Surrogate-model predictions

formula & method & remark & result \\
\hline
cubic Nb$_{3}$Ge(110) on top of cubic InTe(110) & estimated r²SCAN+rVV10 & - & ideal work of separation (W$_{sep}$) 2.5 J/m2 \\
Ce(001)/molybdenum disilicide-type MoSi$_{2}$(110) interface & estimated r²SCAN+rVV10 & this method has passed no lab check, and failed one on pairs that react & separation work 2.93 J/m2 \\
rhombohedral Ni$_{3}$C(11-23) on top of orthorhombic NiSb$_{2}$(110) & estimated r²SCAN+rVV10 & - & ideal work of separation (W$_{sep}$) 2.93 J/m2 \\
cubic HfN(100) on top of cubic Li$_{2}$AgSb(100) & estimated r²SCAN+rVV10 & this method failed a lab check: work of separation & ideal work of separation (W$_{sep}$) 1.55 J/m2 \\
cubic LaBi(100) on top of cubic HoS(100) & estimated r²SCAN+rVV10 & - & ideal work of separation (W$_{sep}$) 0.88 J/m2 \\
hexagonal HfB$_{2}$(10-11) on top of cubic AgI(100) & estimated r²SCAN+rVV10 & this method failed a lab check: work of separation & ideal work of separation (W$_{sep}$) 1.12 J/m2 \\
cubic TiW(100) [bcc (100)] on top of orthorhombic PtO$_{2}$(010) & estimated r²SCAN+rVV10 & this method failed a lab check: work of separation & ideal work of separation (W$_{sep}$) 5.83 J/m2 \\
orthorhombic SrN$_{6}$(001) on top of hexagonal YCuO$_{2}$(11-22) & estimated r²SCAN+rVV10 & - & ideal work of separation (W$_{sep}$) 0.92 J/m2 \\
P6/mmm BaAg5(0001) on Fm-3m Co(111) & estimated r²SCAN+rVV10 & - & ideal work of separation (W$_{sep}$) 2.41 J/m2 \\
tetragonal Cu$_{2}$ZnSnSe$_{4}$(001) on top of cubic SrTiO$_{3}$(110) & estimated r²SCAN+rVV10 & - & ideal work of separation (W$_{sep}$) 0.74 J/m2 \\
cubic ZrN(100) on top of trigonal La$_{2}$O$_{3}$(0001) & estimated r²SCAN+rVV10 & this method failed a lab check: work of separation & ideal work of separation (W$_{sep}$) 1.64 J/m2 \\
trigonal SrMg$_{2}$As$_{2}$(0001) on top of cubic CeO$_{2}$(111) & estimated r²SCAN+rVV10 & - & ideal work of separation (W$_{sep}$) 1.03 J/m2 \\
tetragonal CoPt(101) on top of cubic TiRu(100) & estimated r²SCAN+rVV10 & - & ideal work of separation (W$_{sep}$) 4.85 J/m2 \\
P63/mmc Re(10-11) on I4/mcm W5Si3(101) & estimated r²SCAN+rVV10 & - & ideal work of separation (W$_{sep}$) 5.03 J/m2 \\
tetragonal Cu$_{2}$ZnSnS$_{4}$(001) on top of cubic NdN(100) & estimated r²SCAN+rVV10 & - & ideal work of separation (W$_{sep}$) 1.53 J/m2 \\
cubic SmRh(100) on top of rhombohedral Bi$_{2}$Se$_{3}$(0001) & estimated r²SCAN+rVV10 & this method failed a lab check: work of separation & ideal work of separation (W$_{sep}$) 2.31 J/m2 \\
hexagonal LaCu$_{2}$(10-11) on top of cubic KMgF$_{3}$(100) & estimated r²SCAN+rVV10 & this method failed a lab check: work of separation & ideal work of separation (W$_{sep}$) 0.85 J/m2 \\
cubic GaAs(110) on top of cubic Ca$_{3}$SnO(110) & estimated r²SCAN+rVV10 & - & ideal work of separation (W$_{sep}$) 0.97 J/m2 \\
tetragonal BaNb$_{4}$O$_{6}$(001) on top of cubic Li(111) & estimated r²SCAN+rVV10 & - & ideal work of separation (W$_{sep}$) 1.98 J/m2 \\
Im-3m Mo(100) on P2/c MgWO4(010) & estimated r²SCAN+rVV10 & this method failed a lab check: work of separation & ideal work of separation (W$_{sep}$) 1.43 J/m2 \\
cubic ScSb(100) on top of hexagonal ScB$_{2}$(11-20) & estimated r²SCAN+rVV10 & - & ideal work of separation (W$_{sep}$) 1.76 J/m2 \\
Cmce Ga(111) on Imm2 Cu2SnTe3(010) & estimated r²SCAN+rVV10 & - & ideal work of separation (W$_{sep}$) 0.86 J/m2 \\
tetragonal Nb$_{5}$Te$_{4}$(100) on top of cubic TbAs(100) & estimated r²SCAN+rVV10 & - & ideal work of separation (W$_{sep}$) 0.39 J/m2 \\
hexagonal NbN(10-12) on top of cubic TiCoSb(100) & estimated r²SCAN+rVV10 & this method failed a lab check: work of separation & ideal work of separation (W$_{sep}$) 3.72 J/m2 \\